{"compound": "orthorhombic osmium diphosphide (010) on top of fcc copper(100), lattice match 4", "method": "ML-r2SCAN+rVV10", "remark": "this method failed a lab check", "work of separation [J/m²]": 2.60}
{"compound": "CdNiO3", "space_group": "P63/mmc", "system": "(11-20) surface, from the bulk band edges", "method": "ML-r2SCAN+U", "ionization potential [eV]": 6.60}
{"compound": "BaCoOsO6", "space_group": "P312", "method": "ML-r2SCAN+U and HSE06", "electronic permittivity": 5.51}
{"compound": "In4Sn3O12", "space_group": "P1", "system": "H_i defect", "method": "ML-r2SCAN with HSE06 band edges", "remark": "further charges may be stable", "transition level above valence band (+1/0) [eV]": 2.72}
{"compound": "BaSi6/silicon(111) stack, with O segregation", "method": "ML-DFT (r2SCAN)", "interface energy [J/m²]": -1.51}
{"compound": "Sr2CeMgS5", "space_group": "Cmc21", "method": "ML-DFT (r2SCAN)", "remark": "without LO-TO splitting", "highest zone-center phonon [cm-1]": 395}
{"compound": "a-(HfO2)0.744(Ta2O5)0.111(GeO2)0.144", "method": "ML-r2SCAN+rVV10", "remark": "a learned potential made the glass", "formation energy [eV/atom]": -3.31}
{"compound": "a-Si3As6S91", "method": "ML-r2SCAN+D3", "remark": "a learned potential made the glass", "estimated gap without tail states [eV]": 2.49}